single-layer SnSe/Mo(111) interface by ML-r2SCAN+rVV10 → unrelaxed work of separation W$_{sep}$ 3.84 J/m2
single-layer ZrS$_{3}$/Pd(111) interface by ML-r2SCAN+rVV10 → unrelaxed work of separation W$_{sep}$ 1.81 J/m2
single-layer WSSe (S side down)/Cu$_{3}$Au(111) interface by ML-r2SCAN+rVV10 → unrelaxed work of separation W$_{sep}$ 0.72 J/m2
single-layer SnSe$_{2}$/TiC(100) interface by ML-r2SCAN+rVV10 → unrelaxed work of separation W$_{sep}$ 0.62 J/m2
monolayer WSi2N4 on Ru(10-10) by ML-r2SCAN+rVV10 → unrelaxed work of separation W$_{sep}$ 0.61 J/m2
single-layer TiS$_{3}$/RhTe$_{2}$ interface by ML-r2SCAN+rVV10 → unrelaxed work of separation W$_{sep}$ 0.33 J/m2
single-layer InSe/Ti(0001) interface by ML-r2SCAN+rVV10 → unrelaxed work of separation W$_{sep}$ 5.13 J/m2
monolayer GeSe on ZrSiTe by ML-r2SCAN+rVV10 → unrelaxed work of separation W$_{sep}$ 0.33 J/m2
single-layer MoSe$_{2}$/TaN(100) interface by ML-r2SCAN+rVV10 → unrelaxed work of separation W$_{sep}$ 1.36 J/m2
single-layer Sb$_{2}$Te$_{3}$/WSi$_{2}$(110) interface by ML-r2SCAN+rVV10 → unrelaxed work of separation W$_{sep}$ 1.38 J/m2
single-layer GaS/WSi$_{2}$(110) interface by ML-r2SCAN+rVV10 → unrelaxed work of separation W$_{sep}$ 0.63 J/m2
single-layer MoSe$_{2}$/Pb(110) interface by ML-r2SCAN+rVV10 → unrelaxed work of separation W$_{sep}$ 0.43 J/m2